{"compound": "Ag4S3O11", "space_group": "P1", "system": "(110) slab", "method": "ML-r2SCAN", "adsorption energy of H by r2SCAN [eV]": 0.57}